formula	symmetry	method	remark	result
W3Pd on amorphous HfO2 with 2 O/nm² between them	-	ML-r²SCAN	a learned potential made the glass	unrelaxed work of separation 2.85 J/m²
hexagonal SnIn3Mg3	No. 176	ML-r²SCAN	-	shear modulus 10.3 GPa